Output of a DFT surrogate (not simulated directly):

| compound | space group | method | remark | result |
|---|---|---|---|---|
| melt-quenched amorphous Si0.59Ti0.24Y0.12Zr0.05O1.94 | - | ML-r2SCAN meta-GGA | a learned potential made the glass | static relative permittivity 9 |
| Na (110)/MgTiO3 (10−14) (ilmenite type) | - | ML-r2SCAN+rVV10 with HSE06 band edges | - | n-type barrier height 0.5 eV |
| Ti2N on GaN(0001) | - | ML-r2SCAN meta-GGA | - | interfacial energy per unit area (γ_int) -0.1 J m⁻² |
| melt-quenched amorphous titanium niobium oxynitride (Nb/(Ti+Nb) = 0.48, N/(N+O) = 0.33) | - | ML-r2SCAN meta-GGA | a learned potential made the glass | static relative permittivity 33 |
| YRb3F6 | Fm-3m | ML-r2SCAN+U | - | conduction-band effective mass 0.6 m_0 |
| C18H30CdN4O6S2 | P-1 | ML-r2SCAN+rVV10 | - | conduction-band effective mass 10 m_0 |
| P-3m1 MgBr2(0001) on R-3m LiCoO2(10-14) | - | ML-r2SCAN+rVV10 | this method failed a lab check | W_sep 0.3 J m⁻² |
| Ba3Sr3Mg14Al4 | P42/mnm | ML-r2SCAN meta-GGA | - | ω_p 2.4 eV |